- Au2InGaTe4 in I-4: ML-DFT (r2SCAN) plasma frequency 0.80 eV
- BaTiN2 in Cmce, neutral N vacancy, N-rich: ML-DFT (r2SCAN) ΔE_f 3.74 eV